Values estimated by a neural network for materials that may not exist.

Al$_{0.5625}$Ga$_{0.4375}$P$_{0.6875}$Sb$_{0.3125}$/Al$_{0.3125}$Ga$_{0.6875}$As interface, coherently strained to (110)-oriented GaAs / ML-HSE06+SOC (remark: this method failed a lab check) / electron barrier from the first layer into the second 0.1 eV
TmTaO$_4$ (space group C2/c) / ML-r2SCAN+rVV10 (remark: 4f levels left out) / predicted band gap 4.7 eV
VAs$_2$O$_7$ (space group Fdd2), T = 300 K / ML-r2SCAN+U / isotopically pure lattice thermal conductivity 1.8 W/(m K)
YRh$_2$Ge$_2$ (space group I4/mmm) / ML-r2SCAN / resistivity at 300 K 24 μΩ cm
Ga$_2$AsSb(001)–YNi interface / ML-r2SCAN / interface energy -1.2 J/m²
(HfO$_2$)$_{0.73}$(BaO)$_{0.27}$ glass / ML-r2SCAN+rVV10 (remark: a learned potential made the glass) / formation energy -3.6 eV/atom
TeO$_3$(01-12) [R-3c]/ZnTiO$_3$(0001) [R-3] interface / ML-r2SCAN+rVV10 (remark: this method failed a lab check) / work of separation 1.1 J/m²
Ge2TcO6 (space group Pnnm), (010) surface / ML-r2SCAN / ionization potential 7.2 eV
SrMg$_2$N$_2$ (space group P-3m1), Fe$_{\mathrm{Mg}}$ / ML-r2SCAN with HSE06 band edges (remark: further charges may be stable) / transition level above valence band (+1/0) 1.8 eV
TiB$_2$(0001) [P6/mmm]/HfO$_2$(11-1) [P2$_1$/c] stack / ML-r2SCAN+rVV10 with HSE06 band edges (remark: this method failed a lab check) / electron barrier 1.2 eV
Mg$_2$W$_3$O$_8$ (space group P2$_1$3) / ML-r2SCAN and HSE06 / electronic permittivity 5.0
Sr$_2$PaN$_3$ (space group C2/m) / ML-r2SCAN+rVV10 / bulk modulus 122 GPa
KNa$_2$PO$_2$Se$_2$ (space group C2) / ML-r2SCAN / formation energy -1.7 eV per atom
Ca2CuUS5 (space group Cmc21), neutral Cu vacancy, Cu-rich / ML-r2SCAN / formation energy 0.9 eV
Li$_4$LaSbO$_6$ (space group C2) / ML-HSE06 / predicted band gap 5.1 eV
Sc5Te5PSe2S (space group P2/m) / ML-r2SCAN / bulk modulus 34 GPa